Compound, Symmetry, System, Functional, Result
ScLuO3, P63/mmc, -, ML-r²SCAN, C33 260 GPa
TiNa3O9, C2/m, -, ML-HSE, net spin moment 0.011 Bohr magnetons per atom
Ge3MgMnCrO8, Amm2, -, ML-r²SCAN+U, ΘD from the first moment of the phonon DOS 719 K
YSr3Cu2, Pmc21, -, ML-r²SCAN, atomisation energy per atom including spin-orbit effects 2.88 eV/atom
Ca2SF2, I4/mmm, -, ML-r²SCAN, conduction-band effective mass parallel to the ab plane 0.79 mₑ
C5H9YN2O8, C2221, -, ML-r²SCAN+rVV10, VB1–VB2 splitting 0.002 eV
Sn4GeS5O5, P-1, manganese replacing germanium (Mn_Ge), "ML-r²SCAN+rVV10, against HSE06's band edges", energy separation between the deepest defect level and the nearest band edge 0.90 eV
DyRuB2, Pnma, -, ML-r²SCAN, imaginary part of the dielectric constant due to interband transitions at 0.5 eV 38.2
Ba2PbO4(001) [I4/mmm]/SrF2(111) [Fm-3m], -, -, ML-r²SCAN+rVV10 with HSE06 band edges, conduction band step from SrF2 to Ba2PbO4 -2.91 eV
"Fm-3m NdSb(100) on Amm2 BaTiO3(010), fit 3", -, -, ML-r²SCAN+rVV10, shortest nearest-neighbour distance across the interface 2.31 Å
YHf2Na2, I4/mmm, -, ML-r²SCAN, visible transmittance T_vis at a film thickness of 10 nm 31.0 %
Cs2HgS2, I4/mmm, -, ML-r²SCAN+rVV10 shifted to the HSE06 gap, ordinary refractive index at 589 nm 1.79
LiCr2F6, Pc, -, ML-r²SCAN+U shifted to the HSE06 gap, direct absorption coefficient at 589 nm 0.1 per μm
SrPd2Zn9, I41/amd, -, ML-r²SCAN, optical absorption per unit volume of a small spherical particle in water between 700 and 1350 nm 3.24 μm²/μm³
ScNbPd6, P-6m2, -, ML-r²SCAN, total solar absorptance of an opaque surface 41.7 %
CuMg14MnO16, Pmmm, -, ML-r²SCAN+U, band gap pressure coefficient -6 meV/GPa
ZnSnI4, C2/m, -, ML-r²SCAN+rVV10 shifted to the HSE06 gap, direct-transition absorption onset at α = 1 × 10⁴ cm⁻¹ 2.87 eV
MgAl2S2Se2, Cc, -, ML-r²SCAN and r²SCAN+rVV10, ionic dielectric constant 2.63
Hf3V5OF27, R-3, -, ML-r²SCAN+U and HSE06, reflectivity below the band gap 0.0478
ZrTi2Ni6C6(111) slab, Cm, -, ML-r²SCAN, tensile surface stress τ averaged over in-plane directions 2.08 N/m
CaVTeO6, P312, -, ML-r²SCAN+U and PBEsol+U, maximum longitudinal g coefficient 20 mV m/N
LiFeO2, I41/amd, -, ML-r²SCAN shifted to the HSE06 gap, ordinary refractive index at 589 nm 2.33
Lu(OH)2F, P21/m, -, ML-r²SCAN+rVV10, estimated minimum direct band gap 5.58 eV
Cs2ThCu3(SiN)6, Cc, -, ML-r²SCAN, longitudinal speed of sound 5.36 km s⁻¹